- silicon (110)/PtGa2 interface, with interfacial Ca: ML-r2SCAN with HSE06 band edges (remark: this method failed a lab check) Schottky barrier to the conduction band 0.61 eV
- Ba3AlCO3F7 (P21/c, monoclinic), Va_{O}⁰, O-rich: ML-r2SCAN meta-GGA defect formation enthalpy ΔHf 4.72 eV
- glassy Ga-Sb (28 at.% Sb, balance Ga): ML-r2SCAN+rVV10 (remark: a learned potential made the glass) E 58 GPa
- junction between indium arsenide and AlAsP (P content 81.25%) grown on GaAs(110): ML-HSE06 + spin-orbit coupling (remark: this method failed a lab check) barrier height for holes going from InAs to AlAs0.1875P0.8125 1.22 eV